Compound  Symmetry  Functional  Surface energy γ [J/m²]
Mg₃Sb₂O₈ (110) surface  C2/m  ML-DFT-r2SCAN  1.16